Estimated by a model fitted to DFT

{"compound": "P-3m1 Ta2C(10-10) on Fm-3m ZrO2(111)", "method": "ML-predicted r2SCAN+rVV10", "remark": "this method failed a lab check: work of separation", "W_sep [J m-2]": 2.37}
{"compound": "Yb(100) on AgScSe₂(101̄0)", "method": "ML-predicted r2SCAN+rVV10", "remark": "this method failed a lab check: work of separation", "W_sep [J m-2]": 1.91}
{"compound": "TmMg(110) on MgAg(100)", "method": "ML-predicted r2SCAN+rVV10", "W_sep [J m-2]": 2.23}
{"compound": "Sb₂Te(0001) on trigonal La₂O₃(0001)", "method": "ML-predicted r2SCAN+rVV10", "remark": "this method failed a lab check: work of separation", "W_sep [J m-2]": 0.31}
{"compound": "Ti₃AlC₂(0001) on AlP(110)", "method": "ML-predicted r2SCAN+rVV10", "remark": "this method failed a lab check: work of separation", "W_sep [J m-2]": 2.98}
{"compound": "SmSI(0001) on Pd₃P₂S₈(0001)", "method": "ML-predicted r2SCAN+rVV10", "W_sep [J m-2]": 0.08}
{"compound": "Cu₆Sn₅(100) on Sr₃SnO(110)", "method": "ML-predicted r2SCAN+rVV10", "W_sep [J m-2]": 1.42}
{"compound": "Mo₅Si₃(110) on hexagonal CdS(112̄0)", "method": "ML-predicted r2SCAN+rVV10", "remark": "this method failed a lab check: work of separation", "W_sep [J m-2]": 2.02}
{"compound": "P-3m1 Ho2O2Se(01-11) on P63/mmc LaSeF(10-10)", "method": "ML-predicted r2SCAN+rVV10", "W_sep [J m-2]": 0.62}
{"compound": "Tm₂O₂S(011̄1) on Ca₂Ta₂O₇(100)", "method": "ML-predicted r2SCAN+rVV10", "W_sep [J m-2]": 1.12}
{"compound": "LaMg₃(100) on AlGaN₂(100) [wurtzite (11-20)]", "method": "ML-predicted r2SCAN+rVV10", "remark": "this method failed a lab check: work of separation", "W_sep [J m-2]": 2.62}
{"compound": "LaPb₃(111) on In(101)", "method": "ML-predicted r2SCAN+rVV10", "W_sep [J m-2]": 1.09}
{"compound": "Zr₂Si(001) on TmN(100)", "method": "ML-predicted r2SCAN+rVV10", "remark": "this method failed a lab check: work of separation", "W_sep [J m-2]": 2.99}
{"compound": "LaMg₃(100) on Ca₂ZnN₂(001)", "method": "ML-predicted r2SCAN+rVV10", "remark": "this method failed a lab check: work of separation", "W_sep [J m-2]": 1.75}
{"compound": "TaB₂(0001) on NaF(100)", "method": "ML-predicted r2SCAN+rVV10", "remark": "this method failed a lab check: work of separation", "W_sep [J m-2]": 0.39}
{"compound": "R-3m RbLaO2(10-14) on C2221 Y3TaO7(010)", "method": "ML-predicted r2SCAN+rVV10", "W_sep [J m-2]": 0.86}
{"compound": "La(111) in contact with diamond-type C(110)", "method": "ML-predicted r2SCAN+rVV10", "remark": "this method failed its lab check", "W_sep [J m-2]": 3.91}
{"compound": "LiCl(100) on Sr₂NBr(101̄1)", "method": "ML-predicted r2SCAN+rVV10", "W_sep [J m-2]": 0.38}
{"compound": "HoTe(100) on ZrMo₂(100)", "method": "ML-predicted r2SCAN+rVV10", "W_sep [J m-2]": 2.24}
{"compound": "Fm-3m Pt(111) on P63/mmc MnAs(10-11)", "method": "ML-predicted r2SCAN+rVV10", "W_sep [J m-2]": 3.21}
{"compound": "Pm-3m LaCd(110) on I-4 Zr3Te(110)", "method": "ML-predicted r2SCAN+rVV10", "W_sep [J m-2]": 2.47}
{"compound": "Cr(110) in contact with ReB₂(112̄0)", "method": "ML-predicted r2SCAN+rVV10", "remark": "this method has passed no lab check, and failed one on pairs that react", "W_sep [J m-2]": 4.88}
{"compound": "cubic La(100) on SrTa₂O₆(100)", "method": "ML-predicted r2SCAN+rVV10", "remark": "this method failed a lab check: work of separation", "W_sep [J m-2]": 1.59}
{"compound": "AgScSe₂(101̄2) on LaCuO₂(011̄2)", "method": "ML-predicted r2SCAN+rVV10", "W_sep [J m-2]": 0.95}
{"compound": "hexagonal NbN(101̄0) on SrMg(110)", "method": "ML-predicted r2SCAN+rVV10", "W_sep [J m-2]": 2.08}
{"compound": "tetragonal MoO₂(101) on cubic La(111)", "method": "ML-predicted r2SCAN+rVV10", "W_sep [J m-2]": 3.02}
{"compound": "TiRu(100) on AgLaOS(001)", "method": "ML-predicted r2SCAN+rVV10", "remark": "this method failed a lab check: work of separation", "W_sep [J m-2]": 2.73}
{"compound": "P213 RhSi(110) on Cmcm YSi(111)", "method": "ML-predicted r2SCAN+rVV10", "W_sep [J m-2]": 2.58}
{"compound": "HoHg(111) on NiSi₂(111)", "method": "ML-predicted r2SCAN+rVV10", "W_sep [J m-2]": 2.64}
{"compound": "Fm-3m Pb(100) on Fd-3m LaRu2(110)", "method": "ML-predicted r2SCAN+rVV10", "W_sep [J m-2]": 2.08}
{"compound": "Ag(110) on BiOI(001)", "method": "ML-predicted r2SCAN+rVV10", "remark": "this method failed a lab check: work of separation", "W_sep [J m-2]": 0.53}
{"compound": "ThNi₂(101̄1) on CuMnAs(001)", "method": "ML-predicted r2SCAN+rVV10", "W_sep [J m-2]": 3.17}